ML estimates for possibly hypothetical materials (not first-principles results)

Formula  Theory  Remark  Result
junction between La0.5Bi0.5AlO3 and Sr0.5Ca0.5Sn0.75Ge0.25O3, coherently strained to (001)-oriented SrTiO3  an ML model of a dielectric-dependent hybrid+SOC  this method failed a lab check  VBO (La0.5Bi0.5AlO3 relative to Sr0.5Ca0.5Sn0.75Ge0.25O3) 0.83 eV
junction between SrZrO3 and Sr0.5Pb0.5ZrO3, coherently strained to (001)-oriented KTaO3  an ML model of a dielectric-dependent hybrid+SOC  this method failed a lab check  VBO (SrZrO3 relative to Sr0.5Pb0.5ZrO3) -1.39 eV
Ba0.5Sr0.5Zr0.25Hf0.75O3/YInO3 on SrHfO3(001)  an ML model of a dielectric-dependent hybrid+SOC  this method failed a lab check  VBO (Ba0.5Sr0.5Zr0.25Hf0.75O3 relative to YInO3) -0.62 eV
junction between β-Al0.5In0.5GaO3 and β-AlIn0.5Ga0.5O3, coherently strained to (010)-oriented β-In0.25Ga1.75O3  an ML model of a dielectric-dependent hybrid+SOC  this method failed a lab check  VBO (β-Al0.5In0.5GaO3 relative to β-AlIn0.5Ga0.5O3) 0.25 eV
LaScO3/CaSn0.75Ge0.25O3 on LaScO3(001)  an ML model of a dielectric-dependent hybrid+SOC  this method failed a lab check  VBO (LaScO3 relative to CaSn0.75Ge0.25O3) 0.53 eV
junction between YInO3 and Sr0.5Ca0.5Sn0.25Ti0.75O3, coherently strained to (001)-oriented PbGeO3  an ML model of a dielectric-dependent hybrid+SOC  this method failed a lab check  VBO (YInO3 relative to Sr0.5Ca0.5Sn0.25Ti0.75O3) 0.41 eV
junction between SrHfO3 and SrZr0.25Hf0.75O3, coherently strained to (001)-oriented KTa0.75Nb0.25O3  an ML model of a dielectric-dependent hybrid+SOC  this method failed a lab check  VBO (SrHfO3 relative to SrZr0.25Hf0.75O3) 0.01 eV
junction between β-Al0.75In0.25GaO3 and β-AlGaO3, coherently strained to (−201)-oriented β-Al0.75In0.5Ga0.75O3  an ML model of a dielectric-dependent hybrid+SOC  this method failed a lab check  VBO (β-Al0.75In0.25GaO3 relative to β-AlGaO3) 0.19 eV